Output of a DFT surrogate.

We ran ML-r²SCAN+rVV10 on RbB$_{2}$Se$_{3}$ (space group Cmcm) (at 300 kelvin) and found that its monoisotopic lattice thermal conductivity is 0.90 W m⁻¹ K⁻¹.
We ran ML-r2SCAN on Pt$_{2}$SnSiSe$_{8}$ (space group P2/m) and found that its shear modulus μ is 20.4 GPa.
We ran ML-r2SCAN on a-ZnO-B$_{2}$O$_{3}$-P$_{2}$O$_{5}$ (molar ratio 60.1:28:11.9) (remark: a learned potential made the glass) and found that its DC dielectric constant is 7.18.
We ran ML-r2SCAN on IrGe on c-BN(001) and found that its interfacial energy γ is 4.43 J/m2.
We ran ML-r2SCAN on RbNa$_{5}$Te$_{4}$PtW (space group Cm) and found that its electronic contribution to the dielectric constant from r2SCAN is 6.05.
We ran ML-r²SCAN+rVV10 on Y3AsSe6 (space group Cmc21) (at 300 K) and found that its monoisotopic lattice thermal conductivity is 1.15 W m⁻¹ K⁻¹.
When a (210) slab of V$_{2}$TaSi$_{2}$ (space group P4/mbm) is calculated with ML-r2SCAN, the work function φ is 4.50 eV.
We ran ML-r²SCAN+rVV10 on Sr$_{2}$LaSe$_{3}$ (space group C2/m) and found that its ħω_p is 3.18 eV.
When Ag2AuGa (space group Pnma) is calculated with ML-r2SCAN, the shear modulus μ is 23.2 GPa.
We ran ML-r²SCAN0 on Cs$_{2}$H$_{3}$AsSeO$_{8}$ (space group P-1) (remark: without LO-TO splitting) and found that its highest optical phonon frequency at Γ is 3049 cm⁻¹.
We ran ML-HSE06 on V$_\text{O}$ in Lu$_{2}$Te$_{4}$O$_{11}$ (space group C2/c) (remark: further charges may be stable) and found that its E(0/+) - E$_{VBM}$ is 2.24 eV.
We ran ML-r²SCAN+rVV10 on single-layer InSe on a VTe$_{2}$ electrode and found that its work per unit area to rigidly separate the interface is 0.25 J/m2.
We ran ML-r²SCAN+rVV10 on TaO$_{2}$I$_{2}$ (space group P-1) and found that its effective mass of a hole (m*$_{h}$) is 0.80 m₀.
We ran ML-r2SCAN on RbLa(CO$_{3}$)$_{2}$ (space group C2/c) and found that its total (electronic + ionic) dielectric constant is 8.2.
When terbium pyrogermanate (space group Pmn2$_{1}$) is calculated with ML-r2SCAN (remark: 4f levels left out), the estimated energy band gap is 4.13 eV.
We ran ML-HSE06 on Y$_{9}$Mo$_{6}$N$_{16}$ (space group Pmmn) and found that its estimated energy band gap is 0.00 eV.